Estimated by a model fitted to DFT

Task: estimate the ML-estimated r2SCAN meta-GGA result for Co diffusing interstitially in ordered zinc-blende GaInAs$_{2}$ (charge state 0).
Answer: migration barrier 0.26 eV

Q: What does ML-r2SCAN meta-GGA give for migration of the Te$_\text{O}$–V$_\text{O}$ pair in θ-Al$_{2}$O$_{3}$ (charge state 0)?
A: The migration barrier is 4.22 eV.

Q: What does ML-predicted r2SCAN meta-GGA give for Se migration by the vacancy mechanism in ZnO (P63mc) (wurtzite, on O's site, paired with a vacancy of O, charge +2)?
A: The migration barrier is 1.81 eV.

Task: estimate the ML-estimated r2SCAN meta-GGA result for Se migration by the vacancy mechanism in MgO (Fm-3m) (rock-salt, on O's site, paired with a vacancy of O, charge +2).
Answer: migration barrier 2.91 eV

Q: What does ML-r2SCAN meta-GGA give for Cu migration by the vacancy mechanism in Sc2O3 (Ia-3) (bixbyite, on Sc's site, paired with a vacancy of Sc, charge -5)?
A: The migration barrier is 2.09 eV.

Task: estimate the ML-r2SCAN meta-GGA result for As migration by the interstitial mechanism in WS2 (P63/mmc) (bulk 2H, charge +1).
Answer: migration barrier 0.83 eV

Q: What does ML-r2SCAN meta-GGA give for Sb migration by the interstitial mechanism in Si (Fd-3m) (diamond-cubic, charge +3)?
A: The migration barrier is 1.51 eV.

Q: What does estimated r2SCAN meta-GGA give for Ni migration by the vacancy mechanism in GaAs (F-43m) (zinc-blende, on Ga's site, paired with a vacancy of Ga, charge -2)?
A: The migration barrier is 2.01 eV.

Task: estimate the surrogate r2SCAN meta-GGA result for As migration by the interstitial mechanism in LiTaO3 (R3c) (rhombohedral, charge -1).
Answer: migration barrier 0.7 eV

Q: What does ML-HSE06 hybrid DFT give for N migration by the vacancy mechanism in CaF2 (Fm-3m) (fluorite-type, on F's site, paired with a vacancy of F, charge -1)?
A: The migration barrier is 1.42 eV.

Task: estimate the ML-r2SCAN meta-GGA result for Pt diffusing interstitially in diamond-cubic C (charge state +2).
Answer: migration barrier 3.58 eV

Q: What does ML-r2SCAN meta-GGA give for F diffusing interstitially in bcc Ta?
A: The migration barrier is 0.79 eV.

Task: estimate the estimated r2SCAN meta-GGA result for Pd diffusing interstitially in bixbyite Y$_{2}$O$_{3}$ (charge state +3).
Answer: migration barrier 1.63 eV

Q: What does ML-predicted r2SCAN meta-GGA give for Cr migration by the interstitial mechanism in SiC (P63mc) (4H, charge +2)?
A: The migration barrier is 3.25 eV.

Task: estimate the ML-estimated r2SCAN meta-GGA result for migration of the Be$_\text{B}$–V$_\text{B}$ pair in zinc-blende BAs (charge state +2).
Answer: migration barrier 3.1 eV

Q: What does ML-HSE06 hybrid DFT give for K diffusing interstitially in rutile SnO$_{2}$ (charge state +1)?
A: The migration barrier is 0.28 eV.